{"formula": "cubic Cu(111) deposited on tetragonal TiAl3(112)", "xc": "ML-r²SCAN+rVV10", "remark": "this method failed a lab check", "ideal work of separation [J m⁻²]": 3.33}
{"formula": "Rb2Na3AlO4", "sg": "Pnnm", "xc": "ML-HSE06+D3", "E_form [eV atom⁻¹]": -1.86}
{"formula": "RbPtZn", "sg": "P-3m1", "case": "(01-12) surface", "xc": "ML-DFT-LDA", "surface energy [J m⁻²]": 0.47}
{"formula": "NbVIr2", "sg": "P4/mmm", "xc": "ML-r²SCAN", "plasma frequency ωp [eV]": 5.67}
{"formula": "amorphous Ti–Ge–O (17.3 at.% Ti, 16 at.% Ge and 66.7 at.% O)", "xc": "ML-r²SCAN with HSE06's shift", "remark": "a learned potential made the glass; this method failed a lab check", "predicted Tauc gap [eV]": 4.40}
{"formula": "Cu3Br2ClO3", "sg": "Pmmn", "xc": "ML-r²SCAN+U+rVV10", "predicted band-gap energy [eV]": 0.00}
{"formula": "LiYHfSe4", "sg": "Imma", "xc": "ML-HSE", "predicted band-gap energy [eV]": 1.64}
{"formula": "SrMoO4", "sg": "I4_1/a", "case": "Vac(O)[0] center, O-rich", "xc": "ML-HSE", "formation enthalpy [eV]": 5.29}
{"formula": "amorphous Ge–Sc–O (21.4 at.% Ge, 14.3 at.% Sc and 64.3 at.% O)", "xc": "ML-r²SCAN", "remark": "a learned potential made the glass", "static dielectric constant ε0": 11.4}
{"formula": "PbPt(NpO4)2", "sg": "C2/m", "xc": "ML-HSE", "predicted band-gap energy [eV]": 1.97}
{"formula": "InGaAs (In fraction 0.3125)/Al0.3125Ga0.6875As0.4375Sb0.5625 interface on In0.125Ga0.875As(001)", "xc": "ML-HSE06 with spin–orbit coupling", "remark": "this method failed a lab check", "barrier height for electrons going from In0.3125Ga0.6875As to Al0.3125Ga0.6875As0.4375Sb0.5625 [eV]": 0.70}
{"formula": "Ti3NiSb3 (1 1 0) surface", "sg": "Pnma", "xc": "ML-r²SCAN", "surface energy [J m⁻²]": 0.98}
{"formula": "Zn(0001) on SrF2(111) (fluorite structure)", "xc": "ML-r²SCAN+rVV10", "remark": "this method failed a lab check", "ideal work of separation [J m⁻²]": 0.36}
{"formula": "CaCu4P2", "sg": "P21/c", "xc": "ML-r²SCAN", "plasma frequency ωp [eV]": 1.83}
{"formula": "Cs14I3Cl3O4", "sg": "Pc", "xc": "ML-r²SCAN+rVV10", "predicted band-gap energy [eV]": 1.73}
{"formula": "KCuU2V2O12", "sg": "Pc", "case": "F(O) center", "xc": "an ML model of the study of a defect (r²SCAN, against HSE06's band edges, with one trapped carrier's self-interaction removed)", "remark": "further charges may be stable", "energy of formation of the defect with the Fermi energy at the gap centre, in the growth limit that favours it [eV]": 0.60}